Output of a DFT surrogate (not simulated directly).

crystal & space group & system & method & energy of formation [eV] \\
\hline
intermetallic Mn2TaGa & Fm-3m, No. 225 & neutral missing Ta atom (VTa), tantalum chemical potential at its upper limit & ML-r2SCAN & 1.7 \\
intermetallic V9Ga6Cu2Ru & R-3m, No. 166 & neutral missing Ru atom (Va_{Ru}), ruthenium chemical potential at its upper limit & ML-r2SCAN & 2.2 \\
intermetallic Zr5CuAg3 & P63/mcm, No. 193 & neutral missing Cu atom (VCu), copper chemical potential at its upper limit & ML-r2SCAN & 1.2 \\
MnNi3Ga4 & Cmmm & neutral Mn vacancy, Mn-rich & ML-r2SCAN & 0.4 \\
intermetallic Ba2In4Ga3Al & P-4m2, No. 115 & neutral missing Ga atom (VGa), gallium chemical potential at its upper limit & ML-r2SCAN & 0.7 \\
Zr9BiTe7Se4 & Pm, No. 6 & neutral missing Te atom (VTe), tellurium chemical potential at its upper limit & ML-r2SCAN+rVV10 & 3.4 \\
cerium iridium boride (CeIr2B2) & Fddd, No. 70 & neutral missing Ce atom (VCe), cerium chemical potential at its upper limit & ML-r2SCAN & 3.6 \\
intermetallic WNi & Pmma, No. 51 & neutral missing W atom (VW), tungsten chemical potential at its upper limit & ML-r2SCAN & 2.5 \\
Ti3InN4 & Pm-3m & neutral In vacancy, In-rich & ML-r2SCAN & -0.8 \\
hafnium tantalum nitride (HfTa3N4) & R-3m, No. 166 & neutral missing N atom (VN), nitrogen chemical potential at its upper limit & ML-r2SCAN & 1.2 \\
Y8As3S4 & C2/m & neutral S vacancy, S-rich & ML-r2SCAN & 4.9 \\
TiTeSe & P21/m, No. 11 & neutral missing Se atom (VSe), selenium chemical potential at its upper limit & ML-r2SCAN+rVV10 & 2.7 \\
gadolinium hafnium tantalum oxide (GdHfTaO6) & Pna21, No. 33 & neutral missing Hf atom (VHf), hafnium chemical potential at its upper limit & ML-r2SCAN & 16.5 \\
LiAgTeCl6 & P-3m1, No. 164 & neutral missing Cl atom (VCl), chlorine chemical potential at its upper limit & ML-r2SCAN+rVV10 & 2.0 \\
CaAu2 & P6/mmm & neutral Au vacancy, Au-rich & ML-r2SCAN & 0.8 \\
scandium gallium nitride (ScGa2N3) & Cmc21, No. 36 & neutral missing N atom (VN), nitrogen chemical potential at its upper limit & ML-r2SCAN & 3.4 \\
Ca2CdPd2 & Immm & neutral Cd vacancy, Cd-rich & ML-r2SCAN & 1.3 \\
Ba2Sr3Ga2 & C2/m & neutral Ga vacancy, Ga-rich & ML-PBEsol & 1.0 \\
Ba4Pd3Ge & Pmm2 & neutral Pd vacancy, Pd-rich & ML-r2SCAN & 1.0 \\
SnP & Fm-3m & neutral Sn vacancy, Sn-rich & ML-r2SCAN & 0.9 \\
ordered Mg0.75Zn0.25Te & P-43m, No. 215 & neutral missing Te atom (VTe), tellurium chemical potential at its upper limit & ML-r2SCAN+rVV10 & 3.8 \\
Sc2VMoAs4 & P4/mmm & neutral As vacancy, As-rich & ML-r2SCAN & 2.1 \\
Sr3CoFe2O9 & R32 & neutral O vacancy, O-rich & ML-r2SCAN+U & 0.4 \\
BaZrGe3O9 & P-6c2, No. 188 & neutral missing Ba atom (VBa), barium chemical potential at its upper limit & ML-r2SCAN & 11.8 \\
zinc iron oxide (ZnFe2O4) & Imma, No. 74 & neutral missing Zn atom (VZn), zinc chemical potential at its upper limit & ML-r2SCAN & 4.8 \\
cobalt boride (CoB2) & P63/mmc, No. 194 & neutral missing B atom (VB), boron chemical potential at its upper limit & ML-r2SCAN & 0.1 \\
rubidium silver telluride (RbAg3Te2) & C2/m, No. 12 & neutral missing Ag atom (VAg), silver chemical potential at its upper limit & ML-r2SCAN+rVV10 & 0.2 \\
Th2SiNi2C & P4/mmm, No. 123 & neutral missing Th atom (VTh), thorium chemical potential at its upper limit & ML-r2SCAN & 3.9 \\
Mg2GeN & Cmcm & neutral N vacancy, N-rich & ML-r2SCAN & 2.4 \\
Mg3Sc2U2InPd5 & I4/mmm, No. 139 & neutral missing Sc atom (VSc), scandium chemical potential at its upper limit & ML-r2SCAN & 2.1 \\
Lu2Ir2O7 & Fd-3m & neutral O vacancy, O-rich & ML-r2SCAN & 3.6 \\
silver beryllium aluminum telluride (AgBe2AlTe4) & I-42m, No. 121 & neutral missing Ag atom (VAg), silver chemical potential at its upper limit & ML-r2SCAN+rVV10 & 0.6 \\